Values estimated by a neural network for known or invented materials.

film of cubic Bi₂Ir₂O₇(100) on rhombohedral RbHoO₂(0001); ML-r²SCAN+rVV10 (remark: this method failed a lab check); work of separation: 0.7 J/m²
film of cubic Li₂Se(111) on monoclinic Pd₅B₂(201); ML-r²SCAN+rVV10 (remark: this method failed a lab check); work of separation: 1.2 J/m²
film of cubic CsH(110) on HfO₂(010) [Pbca]; ML-r²SCAN+rVV10 (remark: this method failed a lab check); work of separation: 1.2 J/m²
film of cubic HoTe(100) on 4H SiC(0001)A; ML-r²SCAN+rVV10 (remark: this method failed a lab check); work of separation: 2.5 J/m²